{"compound": "Y2Pd4Zn3Ge", "space_group": "Cmce, #64", "method": "ML-r2SCAN", "ε″ (interband, 0.5 eV)": 102}
{"compound": "Ca6P3N", "space_group": "R-3, #148", "method": "ML-r2SCAN+rVV10 shifted to the HSE06 gap", "long-wavelength Δn": 0.0258}
{"compound": "AgMgF5", "space_group": "I222, #23", "method": "ML-HSE06+D3", "net magnetization [μ_B/atom]": 0.000}
{"compound": "LaNiPdSn2", "space_group": "P4/nmm, #129", "method": "ML-r2SCAN", "650 nm reflectance [%]": 52.6}